A fitted model's guesses for possibly hypothetical materials (not calculations).

We ran ML-r2SCAN+U shifted to the HSE06 gap on thallium sodium iron fluoride (Tl2NaFeF6) in Fm-3m, No. 225 and found that its predicted blueshift of the absorption onset from the bandgap is 0.215 eV.
We ran ML-r2SCAN+rVV10 with HSE06 band edges on Tb on Ag's site in Ag2GeTe2S in Cmc21 (remark: further charges may be stable; 4f levels left out) and found that its E_CBM - E(−1/0) is 0.12 eV.
We ran ML-r2SCAN shifted to the HSE06 gap on Sr2GeO2S2 in P2_1/m, No. 11 and found that its index of refraction at 589 nm is 2.05.
We ran ML-r2SCAN shifted to the HSE06 gap on calcium gallium zirconium oxide (Ca3Ga2ZrO8) in P-3m1, No. 164 and found that its index of refraction for c-polarized light (589 nm) is 1.89.
We ran ML-r2SCAN+rVV10 on KYMgCdSeS3 in R3m, No. 160 and found that its elastic constant C11 is 96 GPa.
When the Ni (100)/LuS (100) interface is calculated with ML-r2SCAN+rVV10, the Φ(Ni) − Φ(LuS) is 2.57 eV.
When CdAl2O4 in R3m is calculated with ML-r2SCAN shifted to the HSE06 gap, the absorption coefficient at 589 nm from direct transitions is 0.0 per μm.
When Sr3PbS4 in Pmmm is calculated with ML-r2SCAN shifted to the HSE06 gap + spin-orbit coupling, the index of refraction at 589 nm is 2.80.
When Y5HfSc4MnRu in F-43m is calculated with ML-r2SCAN, the optical reflectivity R at 633 nm is 52.1 %.
We ran ML-r2SCAN on Sc3O9Sn2 in Immm, No. 71 and found that its minimum plasma energy ħω_p is 0.64 eV.
When SrEuB2O5 in P2_1/c, No. 14 is calculated with ML-HSE06, the below-bandgap Fresnel reflectance is 0.071.
When Zn12Ga6FeCo2W3 in P-6m2, No. 187 is calculated with ML-r2SCAN, the N(EF) is 0.310 per eV per atom.
When Li3Co3Te2O12 in I213 is calculated with ML-r2SCAN+U shifted to the HSE06 gap, the Abbe number (νd) is 20.2.
We ran ML-r2SCAN shifted to the HSE06 gap on SrV2SeO8 in C2/m, No. 12 and found that its Abbe number (νd) is 13.0.
When the Mg-Hf-Nb-In compound MgHfNbIn in P4mm, No. 99 is calculated with ML-r2SCAN, the interband imaginary permittivity ε″ at 1 eV is 35.0.
We ran ML-r2SCAN+rVV10 shifted to the HSE06 gap on HfHSeCl in R3m and found that its long-wavelength Δn is 0.265.